Compound & Method & Remark & Static dielectric constant \\
\hline
Zr$_{16.6}$La$_{11.3}$Sr$_{8.3}$Ta$_{1.5}$O$_{62.3}$ glass & ML-r²SCAN & a learned potential made the glass & 21.2 \\